Task: estimate the ML-HSE result for Tl4In6Se13 in C2/c, #15.
Answer: predicted VBM–CBM gap 1.48 eV

Task: estimate the ML-HSE result for NiSn2Ge2P6 in C2/c.
Answer: predicted VBM–CBM gap 0.43 eV